According to ML-r2SCAN, a-Zr14.7Ti13.7Ta4.2O67.4 (remark: a learned potential made the glass) has a static k value of 25.2.

According to ML-r2SCAN with hybrid band edges, Si with a Lu2O3 overlayer (remark: a learned potential made the glass; this method failed a lab check) has a conduction band offset (CBO, the insulator relative to the semiconductor) of 1.61 eV.

According to ML-r2SCAN, the (101) surface of GeTi2O6 (C2/m) has an E_surf of 0.81 J/m2.

According to ML-r2SCAN+rVV10, a-Zr21.4La14.3O64.3 (remark: a learned potential made the glass) has a density (d) of 5.80 g/cm³.